Surrogate-model predictions

| compound | method | remark | result |
|---|---|---|---|
| WB2 (0001)/Mg (10-11) | ML-r²SCAN+rVV10 | - | interface separation energy 3.08 J/m2 |
| P6/mmm FeSn(10-10) on I41/a BaAu2O4(110) | ML-r²SCAN+rVV10 | this method failed a lab check: work of separation | interface separation energy 2.59 J/m2 |
| A15 W (100)/YP (100) | ML-r²SCAN+rVV10 | - | interface separation energy 2.74 J/m2 |
| Pd4S (100)/ferroelectric orthorhombic HfO2 (210) | ML-r²SCAN+rVV10 | this method failed a lab check: work of separation | interface separation energy 1.57 J/m2 |
| cubic TaN (100)/BaCl2 (001) | ML-r²SCAN+rVV10 | this method failed a lab check: work of separation | interface separation energy 0.58 J/m2 |
| Fm-3m LaBi(100) on I-42d CuGaSe2(110) | ML-r²SCAN+rVV10 | this method failed a lab check: work of separation | interface separation energy 0.66 J/m2 |
| In (110)/V (110) | ML-r²SCAN+rVV10 | - | interface separation energy 2.7 J/m2 |
| NdHg (100)/IrSi (011) | ML-r²SCAN+rVV10 | - | interface separation energy 3.25 J/m2 |
| Zr3O (11-23)/LaMg (110) | ML-r²SCAN+rVV10 | - | interface separation energy 2.25 J/m2 |
| Ni(001) on W-ended W2B(001) (CuAl2 structure) | ML-r²SCAN+rVV10 | this method has passed no lab check, and failed one on pairs that react | work of interfacial separation per unit area 5.29 J/m2 |
| ZrGe2 (001)/DyH2 (110) | ML-r²SCAN+rVV10 | - | interface separation energy 1.6 J/m2 |
| YGa2 (10-11)/MgI2 (0001) | ML-r²SCAN+rVV10 | this method failed a lab check: work of separation | interface separation energy 0.25 J/m2 |